In place of calculations or measurements, all entries below give a machine-learned model's estimate of what the named method would yield. Some random noise has been added.

ML-estimated r2SCAN+rVV10 puts the interfacial work of separation for the Al(001)-on-NaF(110) (rock salt structure) interface carrying P at an areal density of 2.3 nm^-2 (remark: this method failed a lab check: a work of adhesion's change between two substrates) at about 0.44 J/m2.
The ML-estimated r2SCAN+rVV10 relaxed interfacial work of separation for Sn(100) bonded to Ti-ended 211 MAX-type Ti2GaC(0001) with H impurities at 8.2e14 cm⁻² in between (remark: this method has passed no lab check, and failed one on pairs that react) is 1.5 J/m².
In the case of an overlayer of Pt(001) on scheelite-type SrMoO4(112) with O at an areal density of 12.1 nm^-2 at the buried interface (remark: this method failed a lab check: a work of adhesion's change between two substrates), the relaxed work of separation (cost per unit area of detaching the film, with the impurity on the more favourable face) from ML-estimated r2SCAN+rVV10 is 0.44 J/m2.
For reference, the ML-estimated r2SCAN+rVV10 relaxed interfacial work of separation for the Ag(001)/ZnO(10-10) (wurtzite structure) stack with 3.0 atoms of Cl per square nanometre between the layers (remark: this method failed a lab check: a work of adhesion's change between two substrates) is about 0.8 J/m2.
Entry for NiAl(110) on baddeleyite-type HfO2(111) with S at a coverage of 1/2 ML between them (remark: not checked against measurements): ML-estimated r2SCAN work of separation (relaxed, with the impurity staying on whichever surface gives the lower energy) = 0.02 J/m2.
ML-estimated r2SCAN work of separation (relaxed, with the impurity staying on whichever surface gives the lower energy) for the Ga(010)/rutile-type MgF2(100) interface with 8.9 atoms/nm² of B (remark: not checked against measurements): 0.1 J/m2.
